Surrogate-model predictions

| Crystal | Theory | Remark | Result |
|---|---|---|---|
| film of Pd$_3$Sn(100) [Pm-3m] on KN$_3$(112) [I4/mcm] | ML-r2SCAN+rVV10 | this method failed a lab check: work of separation | ideal work of separation (W$_{sep}$) 0.72 J m-2 |
| film of CuTe(001) [Pmmn] on AgAlTe$_2$(110) [I-42d] | ML-r2SCAN+rVV10 | this method failed a lab check: work of separation | ideal work of separation (W$_{sep}$) 0.18 J m-2 |
| Pnnm PtGe2(010) on I4mm Pb2ZrTiO6(110) [perovskite (100)] | ML-r2SCAN+rVV10 | this method failed a lab check: work of separation | ideal work of separation (W$_{sep}$) 1.2 J m-2 |
| film of Na$_2$PtO$_2$(001) [Immm] on PdS(101) [P4$_2$/m] | ML-r2SCAN+rVV10 | - | ideal work of separation (W$_{sep}$) 0.93 J m-2 |
| film of Nb$_5$N$_6$(0001) [P6$_3$/mcm] on CaMg$_2$N$_2$(0001) [P-3m1] | ML-r2SCAN+rVV10 | this method failed a lab check: work of separation | ideal work of separation (W$_{sep}$) 1.96 J m-2 |
| rhombohedral LiCoO₂(0001) on cubic HfO₂(110) | ML-r2SCAN+rVV10 | - | ideal work of separation (W$_{sep}$) 1.85 J m-2 |
| film of TiC(100) [Fm-3m] on MgPd(100) [Pm-3m] | ML-r2SCAN+rVV10 | - | ideal work of separation (W$_{sep}$) 3.25 J m-2 |
| P63/mmc MnBi(10-10) on P42/mnm GeO2(110) | ML-r2SCAN+rVV10 | this method failed a lab check: work of separation | ideal work of separation (W$_{sep}$) 0.88 J m-2 |
| In(101) on top of SnO$_2$(101) | ML-r2SCAN+rVV10 | this method failed a lab check: a work of adhesion's change between two substrates | separation work 1.35 J m-2 |
| film of TiAl$_3$(001) [I4/mmm] on Ga$_4$GeO$_8$(20-1) [C2/m] | ML-r2SCAN+rVV10 | this method failed a lab check: work of separation | ideal work of separation (W$_{sep}$) 1.17 J m-2 |
| film of PtSn$_2$(110) [Fm-3m] on LaAlO$_3$(11-20) [R-3c] | ML-r2SCAN+rVV10 | this method failed a lab check: work of separation | ideal work of separation (W$_{sep}$) 0.7 J m-2 |
| film of Nb$_2$C(100) [Pnma] on LaCu$_2$(10-11) [P6/mmm] | ML-r2SCAN+rVV10 | - | ideal work of separation (W$_{sep}$) 2.92 J m-2 |
| film of LuIr$_2$(100) [Fd-3m] on FePt(001) [P4/mmm] | ML-r2SCAN+rVV10 | - | ideal work of separation (W$_{sep}$) 4.79 J m-2 |
| film of TbHg(110) [Pm-3m] on MoGe$_2$(001) [Pnma] | ML-r2SCAN+rVV10 | - | ideal work of separation (W$_{sep}$) 2.75 J m-2 |
| Li(110) on Al2SiO5(101) (andalusite structure) | ML-r2SCAN+rVV10 | this method failed a lab check: a work of adhesion's change between two substrates | separation work 1.59 J m-2 |
| Pm-3m TiIr3(110) on Fm-3m LaMg3(100) | ML-r2SCAN+rVV10 | - | ideal work of separation (W$_{sep}$) 4.25 J m-2 |
| film of Ti$_2$C(111) [Fd-3m] on Na(111) [Im-3m] | ML-r2SCAN+rVV10 | - | ideal work of separation (W$_{sep}$) 1.4 J m-2 |
| film of Al(111) [Fm-3m] on TaIr$_3$(111) [Pm-3m] | ML-r2SCAN+rVV10 | - | ideal work of separation (W$_{sep}$) 4.93 J m-2 |
| I-42d AgInS2(110) on Fm-3m Ba2MgWO6(110) | ML-r2SCAN+rVV10 | - | ideal work of separation (W$_{sep}$) 0.68 J m-2 |
| Pnma YCrO3(001) on P42/mnm MgH2(100) | ML-r2SCAN+rVV10 | - | ideal work of separation (W$_{sep}$) 1.99 J m-2 |
| film of Ge(110) [Fd-3m] on SrS(100) [Fm-3m] | ML-r2SCAN+rVV10 | - | ideal work of separation (W$_{sep}$) 0.5 J m-2 |
| film of Ga(001) [Cmce] on Hf$_5$Ge$_3$(0001) [P6$_3$/mcm] | ML-r2SCAN+rVV10 | - | ideal work of separation (W$_{sep}$) 3.27 J m-2 |
| film of Tm(0001) [P6$_3$/mmc] on Nb$_2$C(100) [Pnma] | ML-r2SCAN+rVV10 | - | ideal work of separation (W$_{sep}$) 3.52 J m-2 |
| film of HgIn(11-20) [R-3m] on Ir$_3$Si$_4$(100) [Pnma] | ML-r2SCAN+rVV10 | - | ideal work of separation (W$_{sep}$) 1.99 J m-2 |